Formula; Symmetry; System; Theory; Remark; Result
fcc indium metal; -; Sn at infinite dilution; ML-r²SCAN; -; solution energy relative to the elemental solute 0.40 eV
Al4CTe4; P-1; -; ML-r²SCAN; -; electronic dielectric constant 7.67
SiO2/HfO2 (amorphous, oxide dipole layer with Al/Hg = 50/50); -; -; ML-r²SCAN; "a learned potential made the glass; this method failed a lab check; the HfO2 is largely crystalline"; threshold voltage shift -0.457 V
SnS3; P21/m; -; ML-r2SCAN+rVV10; -; bare plasma frequency ωpl 0.72 eV
Cu6Pt2As; P-62c; -; ML-r2SCAN+rVV10; -; bulk modulus 178 GPa
ordered Cs0.75Rb0.25Br; Cmmm; -; ML-r2SCAN+rVV10; -; hole effective mass 2.91 m_e
NiPu2ZrS5; Pmma; (Zr_S + S_Zr) defect complex, charge: 0; ML-r²SCAN; -; energy required to interchange two atoms on nearby lattice sites 5.96 eV
Pd3As4P2; Pca2_1; -; ML-r²SCAN; -; resistivity ρ at 300 K 33.8 μΩ cm